Estimates for ideal, clean interfaces

formula  functional  remark  work of interfacial separation [J/m^2]
scheelite CaWO4(101) with a fcc Al(110) overlayer  ML-r²SCAN+rVV10  this method failed a lab check: work of separation  0.6
Fd-3m LiGa(110) on Ia-3d Y3Al5O12(110)  ML-r²SCAN+rVV10  this method failed a lab check: work of separation  1.9
P6/mmm YGa2(0001) on C2/m Al2O3(100)  ML-r²SCAN+rVV10  this method failed a lab check: work of separation  0.9
rock-salt HoS(100) with a fcc Co(110) overlayer  ML-r²SCAN+rVV10  -  2.1